# Output of a DFT surrogate (not simulated directly)

## ScTa4V7C8 (space group P6_3mc, No. 186)
ML-DFT-r2SCAN results
ε_2 at 633 nm: 22

## LaC3Ag2 (space group P6/mmm, No. 191)
ML-DFT-r2SCAN results
ε_2 at 633 nm: 5

## Ba3Zn3AgAu3 (space group Fmm2)
ML-DFT-r2SCAN results
ε_2 at 633 nm: 13

## Mg3Pd4As (space group I4/mmm)
ML-DFT-r2SCAN results
ε_2 at 633 nm: 13